Estimated by a model fitted to DFT

Compound	Case	Method	Binding energy (positive means attraction) for (Y_Hf-N_i)′′ from Y_Hf′ + N_i′ [eV]
m-HfO2	Y_Hf–N_i complex	ML-predicted HSE06	-0.04